Output of a DFT surrogate for materials that may not exist (not calculations).

Compound; Space group; Theory; Result
F-43m GaAs(110) on P63mc ZnO(0001)B, fit 2; -; ML-r²SCAN+rVV10; interfacial dipole 0.3 eV
InIr2Y; Pmma, orthorhombic; ML-r2SCAN meta-GGA; plasmonic FOM (−Re ε/Im ε) at 633 nm 0.1